# Properties predicted by machine learning (not calculations)

ML-DFT-HSE06 predicts that non-crystalline Ga11S10Te79 (remark: a learned potential made the glass) has an estimated bandgap without tail states of 1.2 eV.
ML-DFT-HSE06 gives non-crystalline Si0.56La0.44OxNy (N/(N+O) = 0.21) (remark: a learned potential made the glass) an estimated band gap including tail states of 4.5 eV.
ML-DFT-HSE06 predicts that non-crystalline Ge25Se63Te12 (remark: a learned potential made the glass) has an estimated bandgap without tail states of 2.1 eV.
ML-DFT-r2SCAN gives amorphous Te50Ta31Sr19 oxide (remark: a learned potential made the glass) an estimated band gap including tail states of 2.9 eV.